Approximate values from a learned model for materials that may not exist.

We ran ML-hybrid DFT (HSE06) on ordered HfSn₀.₅Ge₀.₅O₄ [I4̄2m, No. 121] and found that its high-frequency dielectric constant ε∞ is 4.10.
When Y₃Pd₂Ge₄ [C2/m, No. 12] is calculated with ML-DFT (r2SCAN), the shear elastic modulus is 48.4 GPa.
When VBiAsCO₈ [Pmm2, No. 25] is calculated with ML-DFT (r2SCAN), the hole effective mass mh* is 8.8 m₀.
When LaS(100) (Fm3̄m)/HgCdTe₂(001) (P4̄m2) [zincblende (100)] is calculated with ML-r2SCAN+rVV10 (remark: this method failed a lab check), the separation work is 1.04 J/m2.